## tetragonal IrPd3Al4 (space group #123)
ML-DFT-r2SCAN results
elastic constant C33: 230 GPa

## triclinic IrP3O9 (space group #2)
ML-r2SCAN shifted to the HSE06 gap results
photovoltaic efficiency limit of a 0.5 μm film from direct optical transitions: 0 %

## tetragonal Cu5Ir (space group #80)
ML-DFT-r2SCAN results
imaginary dielectric function ε_2 (interband only) at 0.5 eV: 81

## La(001) on X1 oxyorthosilicate-structured La2SiO5(−101)
ML-r2SCAN+rVV10 results
remark: this method failed a lab check
work of adhesion (capped at twice the metal surface energy): 1.3 J/m^2

## orthorhombic PdGeO3 (space group #36)
ML-r2SCAN+rVV10 results
first-order pressure coefficient of the electronic gap: -5 meV/GPa

## Li4ZnH6 (space group Cc)
ML-DFT-r2SCAN results
cohesive energy: 2.3 eV atom⁻¹

## GaCu2AgPd2 (space group Cmmm)
ML-DFT-r2SCAN results
reflectance (λ = 550 nm): 61 %

## rhombohedral RbZn4As3 (space group #166)
ML-DFT-r2SCAN results
binding energy of the electron polaron: 11 meV

## Na5Li5Br4N2 (space group P6222)
ML-DFT-r2SCAN results
vibrational free energy at 600 K: -127 meV/atom

## amorphous La-Si-Al-O (cation ratio La:Si:Al = 60:23:17)
ML-r2SCAN+rVV10 results
remark: a learned potential made the glass
⟨CN_cation⟩: 5.9

## tetragonal Fe12GeSi3 (space group #123)
ML-DFT-r2SCAN results
reflectance (λ = 450 nm): 54 %

## MgTi3Te6 (space group R-3)
ML-DFT-r2SCAN results
elastic constant C11: 79 GPa

## hexagonal Y6PtSn2 (space group #189)
ML-DFT-r2SCAN results
ρ_0λ along the best axis: 14 ×10⁻¹⁶ Ω m²

## Fe2PuO5 (space group C2/c)
ML-DFT-r2SCAN results
ionic dielectric constant: 16

## Na3Cu2WO6 (space group C2/m)
ML-DFT-r2SCAN results
cohesive energy: 4.7 eV atom⁻¹

## Zr6Ti31Zn5Si32W2 (space group P-3m1)
ML-DFT-r2SCAN results
predicted E_g^SOC: 0.0 eV